Machine-learning estimates for materials that may not exist (not simulated directly)

Calculations on CaTbMgTaO6 (C2) with ML-HSE06, on the structure from r2SCAN+U yield a high-frequency dielectric constant ε∞ of 3.73.
Calculations on chalcopyrite BeGeN2 with ML-DFT (r2SCAN) (remark: without LO-TO splitting) yield a highest phonon wavenumber at q = 0 (without LO–TO splitting) of 835 cm^-1.
Calculations on ScSbSO2F6 (P2_1/c) with ML-hybrid DFT (HSE06) yield a predicted Eg of 5.36 eV.
Calculations on a ScB2/InAs(110) Schottky contact with ML-r2SCAN with HSE06 band edges (remark: this method failed a lab check) yield a Schottky barrier to the conduction band of -0.45 eV.
With ML-r2SCAN+rVV10 with HSE06 band edges, we obtain for a film of NiAl(110) [Pm-3m] on La2Zr2O7(110) [Fd-3m] (remark: this method failed a lab check) a Schottky barrier to the conduction band of 1.92 eV.
With ML-DFT (r2SCAN), we obtain for the (0001) Zr2Fe3Al surface (P6_3/mmc) a surface energy per unit area of 2.30 J/m2.
Calculations on the CdAsS3 homobilayer with ML-r2SCAN+rVV10 (remark: this method failed a lab check) yield a work of separation W_sep of 0.254 J/m2.
Calculations on the SrO(110) (rock salt structure)/CuPd(110) interface with ML-r2SCAN+rVV10 with HSE06 band edges yield a Schottky barrier to the conduction band of 2.20 eV.